Estimates, from a fitted model

# ML-estimated bulk modulus [GPa]; ML-estimated hardness [GPa]; ML-estimated volume per atom [Å³]; ML-estimated thermal conductivity k [W/(m K)]
Bi2CaCu2Se8Sr2: 44.5 1.5 25.5 0.57
mercury(II) phosphide: 39.3 1.4 23.5 2.88
FeO4Sc2: 167 9 11.89 5.7
Mg1.23Fe1.77O4: 168 9 10.57 9.2
FeIr5Ti6: 227 7.3 14.80 16.6
BCo3Ir: 277 9 10.51 13.3
Ti0.98P0.02: 108 2.2 17.45 18.6
Ca2CrReO6: 181 13 11.16 4.02
Ti0.8Zr0.2: 98 2.7 18.70 15.8
KNOTi: 83 6.0 15.27 5.0
Cu3KLiMo4O16 (P2_1/c): 56 4.7 13.96 1.91
AgBiNa2 (F-43m): 25.7 0.9 26.7 1.03
CoAlO3: 237 21 8.56 11.4
Rh3Sn (Cmcm): 214 3.6 15.07 20.2
LaO2: 146 6.3 14.99 6.0
GeMn3Te2: 38.1 2.0 21.5 1.86
C8Cl2Co2GeO8: 16.2 3.4 18.97 3.47
Cs0.83Ba0.86Zn0.86Se2: 25.3 1.4 32.6 0.54
Dy2In5Pd4: 101 3.8 20.4 21.6
Cl2O6Zn: 20.9 1.9 14.31 1.63
Be4H2O9Zr2: 131 11 8.95 5.3
boron dihydride (Fm-3m): 7.8 1.8 9.59 7.0
CrNa2O3: 60 4.4 12.63 3.07
Al2CaO7Sm2 (I4/mmm): 172 13 11.20 3.47